Values estimated by a neural network for known or invented materials:

Within ML-r²SCAN with HSE06 band edges, the c-BN(110)/VRh interface (remark: this method failed a lab check) is found to have an electron injection barrier of 3.11 eV. Within ML-r²SCAN, Hf$_3$BeN in Cmcm, No. 63 is found to have a bulk modulus K of 163 GPa.